The following values are all machine-learning estimates of the named functional's results, rather than calculations or measurements. Some random noise has been added.

Note that the ML-predicted HSE06 incremental binding energy (separate cluster and interstitial minus the combined complex, all neutral) for a single Al interstitial trapped by a vacancy decorated with one Bi on adjacent substitutional sites in Ge is 4.3 eV.
The short answer is that the ML-predicted HSE06 attachment energy (one extra neutral interstitial joining a neutral cluster, positive if bound) for interstitial Zr held at a dopant-vacancy complex of composition SeV in Si is 2.7 eV.
If you need the neutral complex binding energy for the Li_i defect captured by a vacancy left by a missing Si atom in SiGe (F-43m), ML-predicted HSE06 gives about 1.67 eV.
Evaluating the pair stabilization energy (energy saved by combining two neutral defects into a neutral complex) for the first-neighbour pair formed by Ni at an interstitial site and interstitial Co in Si with ML-predicted HSE06 gives about 1.0 eV.
For the neutral-interstitial binding energy of the Hf_i defect bound to a vacancy decorated with two As on adjacent substitutional sites in germanium, ML-predicted HSE06 yields 2.5 eV.
